## Ca5Mg4Sc4Cu5 (R3), (02-21) surface
ML-r²SCAN results
E$_{vac}$ − E$_F$: 3.0 eV

## Be$_5$S$_3$Se$_2$ (C2), temperature: 300
ML-r²SCAN+rVV10 results
isotopically pure average lattice thermal conductivity at 300 K (r2SCAN, BTE): 66 W/m·K

## Al$_4$As$_3$P(120) surface (Pmn2$_1$)
ML-r²SCAN results
IP: 5.7 eV

## Mn$_3$Co$_4$As (I$\bar{4}$m2)
ML-r²SCAN results
bulk modulus B$_0$: 173 GPa

## BaSrMgGe$_2$O$_7$ (P6$_3$mc)
ML-r²SCAN+U results
predicted electronic band gap: 4.1 eV

## Si$_{0.75}$Y$_{0.11}$Al$_{0.1}$Ti$_{0.04}$O$_{1.756}$N$_{0.092}$ glass
an ML model of a learned potential results
density ρ: 2.6 g cm⁻³

## non-crystalline Fe$_{69}$Co$_{19}$B$_{12}$
ML-r²SCAN results
remark: a learned potential made the glass
density ρ: 7.7 g cm⁻³

## CaSe (100)/Y$_3$GaO$_6$ (110) junction, coincidence cell 2
ML-r²SCAN+rVV10 results
remark: this method failed a lab check
work of interfacial separation: 0.8 J m-2

## YAgSe2 (P3m1)
ML-r²SCAN results
r2SCAN electronic dielectric constant: 7.2

## AlSiSe$_3$ (P$\bar{3}$1m), substitutional N on the Se site, growth conditions giving the lowest defect formation energy
ML-r²SCAN+rVV10 with HSE06 band edges results
remark: further charges may be stable
ΔH$_f$ (E$_F$ = E$_{VBM}$ + E$_g$/2): 2.5 eV

## LiSr$_2$B$_5$O$_{10}$ (I$\bar{4}$3m)
ML-r²SCAN and HSE06 results
total (electronic + ionic) dielectric constant: 7

## BeCoAg2SnSeS4 (R3), at 300 K
ML-r²SCAN results
isotopically pure κ$_{ph}$: 1.2 W/m·K